A silver vacancy defect in monoclinic Ag2HgSnTe2S2 in C2, No. 5 was studied in ML-HSE06 (remark: further charges may be stable), where its acceptor ionization energy (0/−) equals 0.0 eV.